In2TeS2 (space group Cc, no. 9) was studied in ML-r²SCAN, where its hole mass equals 1.08 m₀.
Within ML-r²SCAN, Ba7Ca16CdBr48 (space group Cm, no. 8) is found to have a hole mass of 9.8 m₀.
Within ML-r²SCAN+rVV10, GdYH2Br4 (space group P-6m2, no. 187) is found to have a hole mass of 1.70 m₀.
Hg5Zn3S8 (space group I-4m2) was studied in ML-r²SCAN, where its hole mass equals 0.81 m₀.
ScAgTeSe (space group P21/c) was studied in ML-r²SCAN+rVV10, where its hole mass equals 0.41 m₀.
K(HF)(H2PO4) (space group P21/c, no. 14) was studied in ML-r²SCAN, where its hole mass equals 23.4 m₀.
Within ML-r²SCAN+U, CsFeTaO5 (space group C2/c, no. 15) is found to have a hole mass of 3.09 m₀.
Ba16SiAs2P10 (space group R3, no. 146) was studied in ML-r²SCAN+rVV10, where its hole mass equals 2.65 m₀.